Surrogate-model predictions

When V_Si-mediated Hf_Si diffusion in SiC (silicon carbide) (space group F-43m) (3C, 4+ charge state) is calculated with ML-HSE06 hybrid DFT, the migration barrier is 4.69 eV.